- Ta4SiCo(001) surface (P4/mcc): ML-r2SCAN meta-GGA work function 4.53 eV
- BaHf2SnS6 (P21/m): ML-r²SCAN+rVV10 electron effective mass 0.64 m_e
- Sr3B2O6 (P21): ML-HSE06 hybrid DFT predicted band gap 5.71 eV
- P6/mmm HfB2(0001) on R-3c AlF3(0001): ML-r²SCAN+rVV10 with HSE06 band edges (remark: this method failed a lab check) electron barrier 3.11 eV
- Sr0.5Pb0.5Hf0.5Ti0.5O3/PbTiO3 on SrTiO3(001): an ML model of a dielectric-dependent hybrid + SOC (remark: this method failed a lab check) hole barrier from the first layer into the second -0.12 eV
- InP/In0.4375Al0.5625As0.375P0.625 (substrate: InP(001)): ML-HSE06 + SOC (remark: this method failed a lab check) electron barrier from the first layer into the second 0.40 eV
- SrGaAlS4 (P4/nbm), iron dopant on a gallium site: ML-HSE06 hybrid DFT (remark: further charges may be stable) transition level above valence band (+1/0) 0.01 eV
- KAlMo2S8 (P-3m1): ML-r²SCAN+rVV10, without spin-orbit coupling, over all directions electron effective mass 1.45 m_e
- Sc3CoC4 in contact with InP(110): ML-r²SCAN with HSE06 band edges (remark: this method failed a lab check) electron barrier 0.19 eV
- corundum-type Al2O3(0001)/Rh(111) interface: ML-r²SCAN+rVV10 with HSE06 band edges electron barrier 5.66 eV
- amorphous 82ZrO2·18TiO2: ML-r2SCAN meta-GGA (remark: a learned potential made the glass) static dielectric constant 24.8
- single-layer MoSe2 on a 1T-TaSe2 electrode: ML-r²SCAN+rVV10 unrelaxed work of separation 0.30 J/m²
- LaAl0.75Sc0.25O3/PbSnO3 (substrate: K0.5Ag0.5NbO3(001)): an ML model of a dielectric-dependent hybrid + SOC (remark: this method failed a lab check) hole barrier from the first layer into the second -0.51 eV
- Zn15Ni3Ru3Au17 (Pmn21): ML-PBEsol + SOC resistivity at 300 K 26.6 μΩ cm
- Nb30In5CBi18 (R-3m), (01-12) surface: ML-r2SCAN meta-GGA surface energy 1.01 J/m2
- monoclinic potassium hexafluoroyttrate: ML-r2SCAN meta-GGA bulk modulus 32.9 GPa
- amorphous 49.2ZnO·11.7K2O·22.3TeO2·16.8BaO: ML-r²SCAN with HSE06's shift (remark: a learned potential made the glass; this method failed a lab check) predicted Tauc gap 3.22 eV
- amorphous Si0.6Be0.4O0.97N0.42 on top of 4H-SiC: ML-r²SCAN with hybrid band edges (remark: a learned potential made the glass; this method failed a lab check) electron barrier 2.33 eV
- Ag12Mo4O17(01-15) surface (R-3m), from the bulk band edges: ML-HSE06 hybrid DFT ionization potential 6.11 eV
- In4SnS4 (Pa-3), phosphorus dopant on a sulfur site: an ML model of the study of a defect (r²SCAN, against HSE06's band edges, with one trapped carrier's self-interaction removed) (remark: further charges may be stable) defect's formation energy in mid-gap, under the growth that favours it 1.14 eV
- CaCl2O2 (P-3m1), neutral O vacancy, O-rich: ML-r2SCAN meta-GGA formation energy 0.69 eV
- single-layer WSSe (S side down) on an Al(110) electrode: ML-r²SCAN+rVV10 with HSE06 band edges (remark: this method failed a lab check) electron barrier 0.31 eV
- amorphous Ca0.9Si0.1O1.1 on 4H-SiC: ML-r²SCAN with hybrid band edges (remark: a learned potential made the glass; this method failed a lab check) electron barrier -0.25 eV
- La2SbH3 (C2/m): ML-HSE06 with spin-orbit coupling predicted band gap 0.87 eV
- LiVGe2O6 (C2/c): ML-r²SCAN+U electron effective mass 21.6 m_e
- Al(100) contact to Sb2Se3(101), fit 2: ML-r²SCAN+rVV10 with HSE06 band edges (remark: this method failed a lab check) electron barrier 0.41 eV
- RbPdPt (Cmcm): ML-r2SCAN meta-GGA plasma frequency 3.28 eV
- Ba6SnNb4O18 (R-3m), La on Ba's site: ML-HSE06 hybrid DFT (remark: further charges may be stable) transition level above valence band (+1/0) 4.13 eV
- zinc metagermanate (R3c), tin dopant on a zinc site: ML-r²SCAN with HSE06 band edges (remark: further charges may be stable) transition level above valence band (+1/0) 3.57 eV
- LaNi4Sn2 (I4/mcm): ML-r2SCAN meta-GGA plasma frequency 3.30 eV
- BeLiP2 (Pca21), (010) surface: ML-r2SCAN meta-GGA surface energy 0.59 J/m2
- Sb2Ca3InO11(111) surface (Pn-3): ML-r2SCAN meta-GGA adsorption energy of F by r2SCAN 0.42 eV